Calculated results with some random noise added

1. zinc-blende AsB, Mg(i) migration, +2 charge state: approximate r²SCAN E_m (3D) 1.77 eV
2. ordered ferroelectric HfO4Zr, Cr(i) migration, +3 charge state, unpaired electrons: 3: approximate HSE migration barrier along [1 0 0] 3.83 eV
3. wurtzite BeO, Ni(i) migration, neutral: approximate r²SCAN migration barrier in the (0 0 1) plane 0.52 eV
4. orthorhombic N2OSi2, Ta(i) migration, +2 charge state, unpaired electrons: 3: approximate r²SCAN migration barrier along [0 0 1] 1.13 eV
5. monoclinic HfO2, Ag(i) migration, +1 charge state: approximate r²SCAN E_m (3D) 2.78 eV
6. MgO (magnesium oxide), diffusion of O-site N via O vacancies, -1 charge state: approximate HSE E_m (3D) 5.06 eV
7. bulk 2H-Se2W, interstitial vanadium diffusion, +2 charge state, unpaired electrons: 3: approximate r²SCAN (remark: r2SCAN's barrier changed by -0.15 eV from the smaller supercell to the larger, so it may not be converged in the cell's size; In r2SCAN, at the lowest form or the saddle, the supercell's whole layers have slid past each other by 0.3 Å, which one atom in a real crystal can't cause, so the real barrier may differ) migration barrier in the (0 0 1) plane 1.43 eV
8. rhombohedral AlLaO3, As(i) migration, +3 charge state: approximate HSE (remark: At the highest saddle the closed shell isn't the lowest electronic state) E_m (3D) 1.45 eV
9. β-Ga2O3, Ca(i) migration, +2 charge state: approximate HSE migration barrier along [0 1 0] 0.56 eV
10. corundum Al2O3, Ag(i) migration, +1 charge state: approximate r²SCAN migration barrier in the (0 0 1) plane 1.76 eV
11. SiC in P63mc, Fe migration by the interstitial mechanism, 4H, charge 0, unpaired electrons: 2: approximate r²SCAN migration barrier in the (0 0 1) plane 2.01 eV
12. InP (indium phosphide), Ca(i) migration, +2 charge state: approximate r²SCAN E_m (3D) 1.11 eV
13. tetragonal OSn, Mn(i) migration, +2 charge state, unpaired electrons: 5: approximate r²SCAN migration barrier in the (0 0 1) plane 0.52 eV
14. rutile O2Sn, Mn(i) migration, +3 charge state, unpaired electrons: 4: approximate r²SCAN migration barrier along [0 0 1] 0.96 eV
15. GaP (gallium phosphide), Mn(i) migration, neutral, unpaired electrons: 3: approximate HSE E_m (3D) 0.61 eV
16. GaN (gallium nitride), diffusion of Ga-site Fe via Ga vacancies, -3 charge state, unpaired electrons: 5: approximate r²SCAN migration barrier in the (0 0 1) plane 1.41 eV
17. ZnSe (zinc selenide), F(i) migration, -1 charge state: approximate HSE E_m (3D) 1.07 eV